Estimates, from a fitted model

# ML-estimated energy of formation [eV per atom]; ML-estimated Debye θ [kelvins]; ML-estimated temperature of fusion [K]; ML-estimated modulus of elasticity [GPa]; ML-estimated mean atomic volume [Å³ per atom]
Tl6Ge4Se: -0.02 136 576 40.4 26.1
La₂HoZn₁₇Cd₂: -0.28 318 1177 123 17.85
Pb0.01Ba0.99O1.968: -2.2 319 1558 89 16.50
Sc₃Ir₂: -0.9 269 1912 113 18.82
Ta₃Pb: 0.02 185 1988 128 18.71
Nd₇N₁₂: -1.2 364 1709 162 14.78
LaGe₃: -0.58 288 1374 97 21.6
Cd₂TiO₄ (P2₁/c, #14): -2.2 370 1602 124 12.47
TmSeI (R-3m): -1.9 158 1630 37.8 33.0
aluminum monoxide (AlO): -2.8 656 1923 171 12.22
K₄Cs₀.₇Rb₁.₃Co₂O₅: -1.4 228 1056 32.6 20.9
NdTeCl: -2.1 232 1519 75 27.2
Sr(HO)2 (P-3m1): -2.0 335 1007 48.1 12.00
Sb₈O₃: -0.56 223 861 63 23.1
DyAs₆: -0.44 260 1046 79 22.5
KF₂: -2.0 245 588 24.0 16.60
Al₂Si₇: 0.03 521 1032 122 18.72
K2Ta4O11: -3.0 379 1935 174 13.97
TaH₅: 0.09 357 499 77 7.29
In₇Se₁₀: -0.61 178 1148 35.8 28.3
Cd₄Pd₃Se₂S₅: -0.55 205 1182 52 21.8
KHg₃: -0.26 98.5 490 18.2 28.0
NiMoH₆O₇: -1.3 398 706 57 9.49
TiMo₃F₁₆: -2.8 298 630 43.6 13.56
Nb₃I: -0.19 308 1888 173 19.23
Ga₂SiO₅: -2.6 603 1792 202 11.00
Sr₁₂Be₁₇O₂₉ (F-43m, #216): -3.1 557 2087 162 11.99
Al₂CoC₂: -0.19 638 1776 241 10.43
Sm4O3N2: -2.9 343 2085 156 16.12
NbAl₁.₇₇Cu₀.₂₃: -0.41 493 1733 228 15.87
Ir₂Au: 0.22 286 1942 270 15.05
Ba₄H₆O: -1.0 238 1157 47.8 19.23